# Estimates from a network trained on simulations for known or invented materials

Crystal  Theory  Remark  Effective work function [eV]
Al$_3$Nb/a-Al$_2$O$_3$  ML-r2SCAN meta-GGA  a learned potential made the glass; this method failed a lab check  3.73